ML estimates for known or invented materials (not simulated directly)

ML-HSE06 + spin-orbit coupling run on In0.8125Al0.1875P/In0.8125Ga0.1875As0.25P0.75 heterojunction on InP(001) (remark: this method failed a lab check) finished: electron barrier from the first layer into the second layer = -0.3 eV
ML-r2SCAN+rVV10 with HSE06 band edges run on Hf3Ge2(110) [P4/mbm]/CuPN2(110) [I-42d] interface (remark: this method failed a lab check) finished: electron barrier height = 1.9 eV
ML-r2SCANh run on Ca3Ga3TaGe2O14 (P321) finished: static relative permittivity = 23
ML-DFT (r2SCAN) run on orthorhombic GaAg2BO4 (Cmc21, No. 36) finished: hole effective mass mp* = 3 m₀